Neural-network predictions for real and hypothetical materials (not simulated directly):

Q: What does ML-r2SCAN+rVV10 give for non-crystalline Ga<sub>2</sub>O<sub>3</sub>-In<sub>2</sub>O<sub>3</sub>-Al<sub>2</sub>O<sub>3</sub>-ZnO (molar ratio 34.5:29.1:18.2:18.2) (remark: a learned potential made the glass)?
A: The density (d) is 5.44 g/cm3.

Q: What does ML-r2SCAN give for Hf<sub>2</sub>TiRh<sub>5</sub> intermetallic (No. 55)?
A: The predicted bandgap energy is 0.00 eV.

Task: estimate the ML-r2SCAN result for amorphous SiO2/HfO2 with an oxide layer of 50% Dy and 50% Po (remark: a learned potential made the glass; this method failed a lab check; the HfO2 is largely crystalline).
Answer: threshold voltage shift -0.721 V

Q: What does ML-r2SCAN give for non-crystalline SiO<sub>2</sub>-La<sub>2</sub>O<sub>3</sub> (molar ratio 88.9:11.1) (remark: a learned potential made the glass)?
A: The ΔE<sub>form</sub> is -3.08 eV/atom.